{"formula": "Pd(111) on NbSi2(11−21) (C40 structure)", "xc": "ML-r²SCAN+rVV10", "remark": "this method failed a lab check", "angle of contact [degrees]": 0}
{"formula": "K (110) coating on spinel-type ZnAl2O4 (001)", "xc": "ML-r²SCAN+rVV10", "remark": "this method failed a lab check", "angle of contact [degrees]": 5}
{"formula": "Mo (110) coating on K2NiF4-type Sr2TiO4 (001)", "xc": "ML-r²SCAN+rVV10", "remark": "this method failed a lab check", "angle of contact [degrees]": 129}
{"formula": "Pt3Sn (111) coating on rock salt-type VC (001)", "xc": "ML-r²SCAN+rVV10", "remark": "this method failed a lab check", "angle of contact [degrees]": 71}
{"formula": "Ag (001) coating on monazite-type LaPO4 (010)", "xc": "ML-r²SCAN+rVV10", "remark": "this method failed a lab check", "angle of contact [degrees]": 127}
{"formula": "Pb(111) on LaScO3(010) (orthorhombic perovskite structure)", "xc": "ML-r²SCAN+rVV10", "remark": "this method failed a lab check", "angle of contact [degrees]": 4}
{"formula": "Ag (001) coating on rock salt-type TiC (110)", "xc": "ML-r²SCAN+rVV10", "remark": "this method failed a lab check", "angle of contact [degrees]": 32}
{"formula": "Ag (111) coating on anti-anatase-type Mo2N (001)", "xc": "ML-r²SCAN+rVV10", "remark": "this method failed a lab check", "angle of contact [degrees]": 33}
{"formula": "CuPd (110) coating on C-terminated antiperovskite-type Ti3AlC (111)", "xc": "ML-r²SCAN+rVV10", "remark": "this method failed a lab check", "angle of contact [degrees]": 13}
{"formula": "AgMg (110) coating on baryte-type BaSO4 (100)", "xc": "ML-r²SCAN+rVV10", "remark": "this method failed a lab check", "angle of contact [degrees]": 120}
{"formula": "Ga (010) coating on anti-CdI2-type Ta2C (01−12)", "xc": "ML-r²SCAN+rVV10", "remark": "this method failed a lab check", "angle of contact [degrees]": 0}
{"formula": "Pt (111) coating on rock salt-type NbN (110)", "xc": "ML-r²SCAN+rVV10", "remark": "this method failed a lab check", "angle of contact [degrees]": 17}
{"formula": "Pt3Sn(111) on Al-ended LiAlO2(101) (γ-LiAlO2 structure)", "xc": "ML-r²SCAN+rVV10", "remark": "this method failed a lab check", "angle of contact [degrees]": 98}
{"formula": "La (001) coating on fluorite-type CaF2 (111)", "xc": "ML-r²SCAN+rVV10", "remark": "this method failed a lab check", "angle of contact [degrees]": 108}
{"formula": "Be (0001) coating on orthorhombic perovskite-type LaGaO3 (100)", "xc": "ML-r²SCAN+rVV10", "remark": "this method failed a lab check", "angle of contact [degrees]": 102}
{"formula": "TiN (001) coating on lithium niobate-type LiTaO3 (11−20)", "xc": "ML-r²SCAN+rVV10", "remark": "this method failed a lab check", "angle of contact [degrees]": 94}
{"formula": "Ta (110) coating on β-NaFeO2-type LiGaO2 (010)", "xc": "ML-r²SCAN+rVV10", "remark": "this method failed a lab check", "angle of contact [degrees]": 98}
{"formula": "Pt3Sn (111) coating on monoclinic tungsten trioxide-type WO3 (010)", "xc": "ML-r²SCAN+rVV10", "remark": "this method failed a lab check", "angle of contact [degrees]": 134}
{"formula": "Pt (111) coating on FeB-type TiB (210)", "xc": "ML-r²SCAN+rVV10", "remark": "this method failed a lab check", "angle of contact [degrees]": 0}
{"formula": "Pb (001) coating on Hf-terminated aluminium diboride-type HfB2 (0001)", "xc": "ML-r²SCAN+rVV10", "remark": "this method failed a lab check", "angle of contact [degrees]": 0}
{"formula": "Rh (001) coating on N-terminated ε-Fe2N-type Ta2N (−12−11)", "xc": "ML-r²SCAN+rVV10", "remark": "this method failed a lab check", "angle of contact [degrees]": 59}
{"formula": "CuZn (110) coating on fluorite-type NiSi2 (110)", "xc": "ML-r²SCAN+rVV10", "remark": "this method failed a lab check", "angle of contact [degrees]": 57}
{"formula": "K (110) coating on HfO2 (001) (tetragonal zirconia type)", "xc": "ML-r²SCAN+rVV10", "remark": "this method failed a lab check", "angle of contact [degrees]": 1}
{"formula": "Ir(111) on Nb-ended NbB2(0001) (aluminium diboride structure)", "xc": "ML-r²SCAN+rVV10", "remark": "this method failed a lab check", "angle of contact [degrees]": 1}
{"formula": "Pt (111) coating on Si-terminated caesium chloride-type RuSi (111)", "xc": "ML-r²SCAN+rVV10", "remark": "this method failed a lab check", "angle of contact [degrees]": 33}
{"formula": "CuPd (110) coating on Al-terminated 211 MAX-type Ti2AlN (0001)", "xc": "ML-r²SCAN+rVV10", "remark": "this method failed a lab check", "angle of contact [degrees]": 16}
{"formula": "Fe (110) coating on N-terminated ε-Fe2N-type Ta2N (0001)", "xc": "ML-r²SCAN+rVV10", "remark": "this method failed a lab check", "angle of contact [degrees]": 77}
{"formula": "In (101) coating on B-terminated aluminium diboride-type TaB2 (0001)", "xc": "ML-r²SCAN+rVV10", "remark": "this method failed a lab check", "angle of contact [degrees]": 0}
{"formula": "Pd(111) on Li2CO3(001) (zabuyelite structure)", "xc": "ML-r²SCAN+rVV10", "remark": "this method failed a lab check", "angle of contact [degrees]": 136}
{"formula": "Pt (111) coating on Co2Si-type Ni2Si (100)", "xc": "ML-r²SCAN+rVV10", "remark": "this method failed a lab check", "angle of contact [degrees]": 25}
{"formula": "Rh(001) on Si-ended CoSi(111) (FeSi structure)", "xc": "ML-r²SCAN+rVV10", "remark": "this method failed a lab check", "angle of contact [degrees]": 58}
{"formula": "V (110) coating on FeB-type TiSi (110)", "xc": "ML-r²SCAN+rVV10", "remark": "this method failed a lab check", "angle of contact [degrees]": 67}